Estimated by a model fitted to DFT

Co<sub>2</sub>MnGa (110) [Fm-3m] on top of ruthenium (0001) [P6<sub>3</sub>/mmc] was studied in estimated r²SCAN+rVV10, where its ideal work of separation (W<sub>sep</sub>) equals 5.1 J/m².